Surrogate-model predictions

ML-HSE06 predicts that F on O's site next to interstitial O in α-Al2O3 [R-3c] has a binding energy of the complex (> 0 is attractive) for Fermi energy at mid-gap of 1.72 eV.